Machine-learning estimates, not calculations

We ran ML-predicted HSE06 on C on the As site next to interstitial H in cubic GaAs and found that its binding energy with pair and constituents neutral is 2.71 eV.
When Si at a site normally held by O next to Zr at a site normally held by In in bixbyite In2O3 is calculated with ML-HSE06, the binding energy (Fermi level at the conduction band's bottom) is 0.36 eV.
When Br on O's site next to interstitial Be in m-HfO2 is calculated with ML-predicted HSE06, the reaction energy gain for Br_O(+3) + Be_i(+2) → Br_O–Be_i(+5) is -1.04 eV.
When Mg on La's site next to N on O's site in hexagonal La2O3 is calculated with ML-estimated HSE06, the binding energy (positive if they attract) (Mg_La(-1) + N_O(+4) → Mg_La–N_O(+3)) is 1.8 eV.
We ran estimated HSE06 on substitutional H on the Si site as a nearest neighbour of interstitial Fe in silicon and found that its neutral complex dissociation energy is 1.93 eV.
When Be on Mo's site next to P on Mo's site in bulk 2H-MoS2 is calculated with estimated HSE06, the defect-pair binding energy for Be_Mo(-1) + P_Mo(0) → Be_Mo–P_Mo(-1) is 0.7 eV.
When the As_C-H_i pair in 3C-SiC is calculated with estimated HSE06, the binding energy evaluated at the valence band's top is -0.39 eV.
We ran ML-HSE06 on one C atom in place of a host N atom and one F atom in place of a host N atom side by side in bulk hexagonal BN and found that its binding energy of the pair in charge state -1 is 0.73 eV.
We ran estimated HSE06 on the C_i defect adjacent to the Ga vacancy in monoclinic Ga2O3 and found that its binding energy for v_Ga(-2) + C_i(+2) → v_Ga–C_i(0) is 4.67 eV.
When Be on Al's site next to Ta on Al's site in wurtzite AlN is calculated with surrogate HSE06, the binding energy in the neutral charge state is 4.11 eV.
When tellurium on the oxygen site paired with tungsten substituting for titanium in rutile TiO2 is calculated with estimated HSE06, the binding energy (positive if they attract) (Te_O(+2) + W_Ti(+2) → Te_O–W_Ti(+4)) is -0.01 eV.
When substitutional iron on the indium sublattice beside arsenic at an indium site in zinc-blende InP (F-43m) is calculated with ML-estimated HSE06, the neutral binding energy is 0.56 eV.
We ran ML-estimated HSE06 on Si at a Te site next to substitutional Zr on the Zn sublattice in ZnTe (F-43m) and found that its energy released by the reaction Si_Te(0) + Zr_Zn(+2) → Si_Te–Zr_Zn(+2) is 0.46 eV.
When the Fe_Al-Cu_i complex in α-Al2O3 is calculated with surrogate HSE06, the energy lowering upon pairing, Fe_Al(-1) + Cu_i(+1) → Fe_Al–Cu_i(0) is 1.12 eV.
When Ti occupying one W site immediately neighbouring a single Na atom replacing W in 2H-WSe2 is calculated with surrogate HSE06, the binding energy (positive if they attract) (between neutral defects) is 1.05 eV.
We ran ML-predicted HSE06 on an iron interstitial beside nitrogen on the oxygen site in periclase (MgO) and found that its association energy for N_O(0) + Fe_i(+2) → N_O–Fe_i(+2) is 1.69 eV.